Estimates from a network trained on simulations for possibly hypothetical materials:

ML-DFT-r2SCAN run on Fe (space group P63/mmc), dilute solid solution of manganese finished: solution enthalpy referenced to the pure solute element = 0.17 eV